Machine-learning estimates, not calculations

{"compound": "P63/mmc SrIn2P2(0001) on P-421m BaSe3(101)", "method": "surrogate r2SCAN+rVV10", "ideal work of separation [J m⁻²]": 1}
{"compound": "HfSiS(001) on top of Au(111)", "method": "surrogate r2SCAN+rVV10", "ideal work of separation [J m⁻²]": 0.8}